compound & space group & system & functional & remark & result \\
\hline
BiOsBr$_6$ & No. 5 & - & ML-r²SCAN+rVV10 & - & effective mass of holes 4.0 mₑ \\
Ag$_6$W$_3$O$_8$(TeO$_3$)$_4$ & No. 15 & Nb atom occupying a W lattice site (Nb$_{\mathrm{W}}$) & ML-r²SCAN with HSE06 band edges & further charges may be stable & acceptor ionization energy (0/-) 0.86 eV \\
BaCuScTe$_2$Se & No. 63 & Co atom occupying a Sc lattice site (Co$_{\mathrm{Sc}}$) & ML-HSE06 & further charges may be stable & acceptor ionization energy (0/-) 0.00 eV \\
C12H9NO4S2 & P-1 & (101) surface & ML-r²SCAN+rVV10 & - & E$_{surf}$ 0.14 J/m^2 \\
La$_2$Ti$_2$VGe$_6$Pd$_{10}$ & No. 71 & - & ML-r²SCAN & - & plasma frequency ω$_p$ 1.89 eV \\
LaSiO$_3$F & No. 190 & F vacancy (V$_{\mathrm{F}}$) & ML-HSE06 & further charges may be stable & acceptor ionization energy (0/-) 5.94 eV \\
Pt (111)/NbO (110) interface & - & - & ML-r²SCAN+rVV10 & this method failed a lab check & W$_{sep}$ 4.04 J/m^2 \\
Sc$_4$AlGa$_3$Te$_4$S$_8$ & No. 2 & temperature: 300 K & ML-r²SCAN & - & isotopically pure lattice thermal conductivity 3.08 W m-1 K-1 \\